Surrogate-model predictions

estimated HSE06 predicts that aluminum at a zirconium site paired with indium replacing a zirconium atom in monoclinic ZrO2 has a binding energy (positive if they attract) (Al_Zr(+1) + In_Zr(0) → Al_Zr–In_Zr(+1)) of 1.46 eV.
ML-predicted HSE06 predicts that N on the O site paired with a Ti_In substitution in InGaZnO4 [P2/m] (an ordered alloy) has a fixed-charge binding energy (q = +5) of -1.36 eV.
ML-estimated HSE06 gives a nearest-neighbor pair of interstitial nitrogen and beryllium at an aluminum site in wurtzite AlN [P63mc] a binding energy when E_F lies at mid-gap of 1.02 eV.
ML-estimated HSE06 gives a V_N vacancy paired with a vacancy on the Si site in beta-Si3N4 [P63/m] a binding energy for E_F pinned at the valence band's top of 2.78 eV.
ML-predicted HSE06 gives a Zr atom occupying a Hf site beside an Ag_Hf substitution in polar orthorhombic HfO2 a E_B (neutral) of 0.06 eV.
ML-HSE06 gives Mg on Hf's site next to a vacancy of Hf in Hf0.5Zr0.5O2 in hafnia's polar orthorhombic form, with Hf and Zr in alternate (001) planes a charge-conserving binding energy for Mg_Hf(-2) + v_Hf(-4) → Mg_Hf–v_Hf(-6) of -0.9 eV.
ML-HSE06 predicts that K at a site normally held by Be immediately neighbouring Si occupying one Be site in wurtzite BeO has a neutral complex dissociation energy of 4.84 eV.
ML-estimated HSE06 gives a Cu interstitial beside Sr replacing an Al atom in θ-Al2O3 a fixed-charge binding energy for Sr_Al(0) + Cu_i(+2) → Sr_Al–Cu_i(+2) of 1.15 eV.
ML-predicted HSE06 gives a complex of scandium replacing a gallium atom and interstitial manganese in wurtzite GaN a neutral complex dissociation energy of 0.35 eV.
ML-estimated HSE06 predicts that a Ce vacancy beside a Mg_Ce substitution in fluorite CeO2 has a charge-neutral pair binding energy of 1.33 eV.
ML-predicted HSE06 gives the Pd_Si-K_i complex in zinc-blende SiGe (an ordered alloy) a fixed-charge binding energy for Pd_Si(-2) + K_i(+1) → Pd_Si–K_i(-1) of 0.81 eV.
surrogate HSE06 gives Zn occupying one Sn site next to substitutional Se on the O site in rutile SnO2 a binding energy (positive if they attract) (Se_O(0) + Zn_Sn(-1) → Se_O–Zn_Sn(-1)) of 1.63 eV.
ML-HSE06 gives a complex of titanium substituting for silicon and an extra, interstitial fluorine atom in diamond cubic Si a binding energy of the neutral pair of 0.64 eV.
ML-estimated HSE06 predicts that one Ba atom in place of a host In atom directly beside P on the In sublattice in zinc-blende InP has a binding energy when E_F lies at the valence band's top of 0.66 eV.
surrogate HSE06 gives an interstitial Be atom as a nearest neighbour of a single F interstitial in diamond a fixed-charge binding energy (q = -1) of 0.76 eV.
surrogate HSE06 predicts that the Be_In substitutional defect as a nearest neighbour of interstitial Li in c-In2O3 has an association energy for Be_In(-1) + Li_i(+1) → Be_In–Li_i(0) of 0.98 eV.
surrogate HSE06 predicts that Zr substituting for Ga beside a Re atom occupying a Ga site in cubic GaSb has a pair binding energy at total charge +1 of 0.17 eV.
ML-HSE06 gives Be replacing a Si atom next to Ge on the Si site in 3C-SiC [F-43m] a complex binding energy, Be_Si(-2) + Ge_Si(0) → Be_Si–Ge_Si(-2) of -0.1 eV.
ML-HSE06 predicts that Mg substituting for Sc adjacent to a single Ta atom replacing Sc in cubic Sc2O3 [Ia-3] has a pair binding energy at total charge +1 of 0.63 eV.
ML-estimated HSE06 predicts that substitutional Fe on the Si site as a nearest neighbour of Li at a site normally held by Si in α-quartz SiO2 has a stabilization energy of the pair in Fe_Si(0) + Li_Si(-1) → Fe_Si–Li_Si(-1) of 1.87 eV.
ML-estimated HSE06 predicts that the first-neighbour pair formed by a single C atom replacing P and F at an interstitial site in cubic GaP has a binding energy in the neutral charge state of 1.67 eV.
ML-HSE06 predicts that a complex of a N_O substitution and S at an O site in B4 ZnO has a binding energy (positive if they attract) (Fermi level at the valence band's top) of 0.54 eV.
ML-estimated HSE06 predicts that Cu on the Si sublattice directly beside the S_O substitutional defect in hafnon, HfSiO4 has a binding energy, neutral complex from neutral partners of 3.79 eV.
estimated HSE06 predicts that a single Fe interstitial directly beside the V_O defect in hexagonal La2O3 has a charge-neutral pair binding energy of 0.55 eV.
estimated HSE06 gives the Ca_Ga-O_As pair in zinc-blende GaAs an association energy for Ca_Ga(-1) + O_As(-1) → Ca_Ga–O_As(-2) of 0.98 eV.
ML-estimated HSE06 gives K at a Ga site next to a Ti atom occupying a Ga site in β-Ga2O3 a binding energy (positive if they attract) (K_Ga(0) + Ti_Ga(+1) → K_Ga–Ti_Ga(+1)) of 0.52 eV.
surrogate HSE06 predicts that the Bi_Ge-V_Ge pair in germanium has an equilibrium binding energy at the valence band's top of 1.16 eV.
ML-predicted HSE06 gives a nearest-neighbor pair of Sn substituting for Ca and a Na_Ca substitution in alpha-CaF2 a neutral-state association energy of 4.26 eV.
surrogate DFT-HSE06 gives Na in an interstitial position paired with vanadium in an interstitial position in h-BN [P6_3/mmc, no. 194] an association energy (energy cost of separating the pair) for neutral pair from neutral constituents of 2.39 eV.
estimated HSE06 gives La on the In site paired with a Si_In substitution in CuAu-I ordered InGaAs2 [P-4m2] (an ordered alloy) a neutral binding energy of 0.12 eV.
surrogate HSE06 gives interstitial C next to interstitial Ni in anatase TiO2 a binding energy associated with C_i(+3) + Ni_i(+1) → C_i–Ni_i(+4) of -0.06 eV.
ML-predicted HSE06 predicts that an extra, interstitial Li atom beside Re substituting for W in tungstenite (WS2) [P63/mmc] has a binding energy (positive if they attract) (between neutral defects) of 0.52 eV.